Estimated by a model fitted to DFT

bcc cesium(110) on top of delafossite PtCoO<sub>2</sub>(01-12) | surrogate r²SCAN+rVV10 | work of separation per unit area: 1.1 J m⁻²